| Compound | Space group | Functional | Result |
|---|---|---|---|
| Cu2SnPS4F | No. 14 | ML-r2SCAN+rVV10 | hole mass 1.34 m_e |
| NiPt3O6 | Pbam | ML-r2SCAN+U | hole mass 1.31 m_e |
| TlCrCeO6 | No. 14 | ML-r2SCAN+U | hole mass 8.9 m_e |
| FeBe3H4 | No. 215 | ML-r2SCAN | hole mass 3.4 m_e |
| MgGaSiN3 | No. 33 | an ML model of a calculation of effective masses (r2SCAN on HSE06's structure, without spin-orbit coupling) | mean hole mass 1.92 mₑ |
| Ca2ZnSiS5 | No. 36 | ML-r2SCAN | hole mass 1.24 m_e |
| K4ZnMnV4O14 | No. 81 | ML-r2SCAN+U | hole mass 18.2 m_e |
| GdYBr6 | C2 | ML-r2SCAN+rVV10 | hole mass 1.66 m_e |
| ordered Cs1.5K0.5CrO4 | No. 164 | ML-r2SCAN | hole mass 9.2 m_e |
| Gd2Ni2O5 | No. 155 | ML-r2SCAN+U | hole mass 2.52 m_e |
| MnZn(SeCN)4 | No. 82 | ML-r2SCAN | hole mass 8.0 m_e |
| Tl2Si2O7 | No. 227 | ML-r2SCAN | hole mass 2.84 m_e |
| NiScTeO6 | No. 102 | ML-r2SCAN+U | hole mass 2.38 m_e |
| RbInUBr6 | No. 163 | ML-r2SCAN+U | hole mass 4.2 m_e |
| Ba2Fe2Hf4O13 | No. 12 | ML-r2SCAN+U | hole mass 8.8 m_e |
| NbTlInO2F4 | No. 82 | ML-r2SCAN | hole mass 6.6 m_e |
| RbAu(SO4)2 | No. 12 | ML-r2SCAN, averaged at 300 K, over all directions | mean hole mass 4.4 mₑ |
| Tb3ONSe2 | No. 12 | ML-r2SCAN | hole mass 1.18 m_e |
| BiInWO6 | P-31c | ML-r2SCAN | hole mass 0.55 m_e |
| LiTlB2Br8 | No. 148 | ML-r2SCAN+rVV10 | hole mass 3.9 m_e |
| HBi2RuO6 | No. 14 | ML-r2SCAN | hole mass 1.38 m_e |
| TlAuUSe3 | Cmcm | ML-r2SCAN+rVV10 | hole mass 3.18 m_e |
| Cs2CrWO6 | No. 14 | ML-r2SCAN+U | hole mass 14.8 m_e |
| Ba3Ge2O7 | No. 139 | ML-r2SCAN, without spin-orbit coupling, averaged at 300 K, over all directions | mean hole mass 2.61 mₑ |
| C13H15BrO4Ca | No. 2 | ML-r2SCAN+rVV10 | hole mass 9.8 m_e |
| Ca2InCl5 | No. 14 | ML-r2SCAN+rVV10 | hole mass 3.07 m_e |
| Cs6As8W3S6O12 | No. 62 | ML-r2SCAN+rVV10 | hole mass 9.1 m_e |
| C10H7ClN4 | No. 2 | ML-r2SCAN+rVV10 | hole mass 6.9 m_e |
| Er2LuTi2RuO12 | No. 2 | ML-r2SCAN | hole mass 8.0 m_e |
| CBTSe (BaCu2SnSe4) | No. 40 | ML-r2SCAN+rVV10 | hole mass 1.06 m_e |
| ordered Ba0.5Ca5.5Si2Se5 | No. 11 | ML-r2SCAN | hole mass 1.24 m_e |
| Mg3SiPN5 | No. 4 | ML-r2SCAN | hole mass 1.97 m_e |